Estimates, from a fitted model

Columns: ML-estimated formation enthalpy [eV/atom]; ML-estimated thermal conductivity [W/(m K)]
GeSb | -0.02 17.5
TeS2 | 0.00 1.79
La3TeI6Br | -1.8 0.54
TbI2F | -2.5 1.53
Cl4NaTl [Cmcm] | -1.2 0.77
Li2Sc6Ga2TeO16 | -3.0 3.19
CdN3 (cadmium nitride) | 0.53 2.96
Nd2Ho4O9 (neodymium holmium oxide) | -3.8 3.46